Estimates for ideal, clean interfaces

- Imm2 Cu2GeTe3(010) on Fm-3m Ag(100): ML-predicted r2SCAN+rVV10 work of separation 0.99 J/m²
- C2/m CoGe(001) on P63/mmc Ti2GaC(0001): ML-predicted r2SCAN+rVV10 work of separation 4.34 J/m²